ML-r2SCAN meta-GGA gives a (110) slab of cubic CdZn₂₆O₂₇ (cadmium zinc oxide) (space group #216) an ionization potential of 6.07 eV.
ML-r²SCAN+U predicts that ilmenite-type MgMnO₃(0001) has an ionization potential of 5.90 eV.
ML-GGA-PBEsol gives the (0001) surface of NaMn2N3 (space group P-3m1) an ionization potential of 1.44 eV.
ML-r2SCAN meta-GGA predicts that the (110) surface of Y2C2O7 (space group Fd-3m) has an ionization potential of 5.97 eV.
ML-r²SCAN+rVV10 gives the (10-10) surface of ZnTe (space group P63mc) an ionization potential of 5.35 eV.
ML-r2SCAN meta-GGA predicts that a (010) slab of orthorhombic Cu₂ZnO₄ (copper zinc oxide) (space group #57) has an ionization potential of 6.98 eV.
ML-r²SCAN+rVV10 predicts that a (010) slab of monoclinic KNaBeBr₄ (potassium sodium beryllium bromide) (space group #11) has an ionization potential of 7.00 eV.
ML-r2SCAN meta-GGA predicts that a (011̄2) slab of rhombohedral Cs₂RbLaH₆ (cesium rubidium lanthanum hydride) (space group #166) has an ionization potential of 3.94 eV.